Q: What does an ML model of the study of a defect (r²SCAN+rVV10, against HSE06's band edges) give for Ge on S's site in As2S15 (space group C2/c) (remark: further charges may be stable)?
A: The defect formation energy E_f (EF at midgap, most favorable chemical potentials) is 2.0 eV.

Q: What does ML-r²SCAN with HSE06 band edges give for substitutional yttrium on the strontium site in ordered Sr0.5Ca0.5Ti2O5 (space group Pna21, no. 33) (remark: further charges may be stable)?
A: The (1−/0) charge transition level above the VBM is 4.1 eV.

Q: What does ML-r2SCAN give for a (10-11)-oriented CePt4B surface (space group P6/mmm, no. 191)?
A: The surface energy per unit area is 1.6 J/m².

Q: What does ML-r2SCAN give for Ni2Pd5Au2 (space group Pcc2, no. 27)?
A: The Drude plasma frequency is 4.6 eV.